compound, symmetry, functional, conduction spin splitting coefficient α [eV Å]
cubic Bi₇O₁₈Sb₃, Pa3̄, ML-r²SCAN + spin-orbit coupling, 0.000
orthorhombic Au₂CaSiTe₄, I222, ML-r²SCAN + spin-orbit coupling, 0.237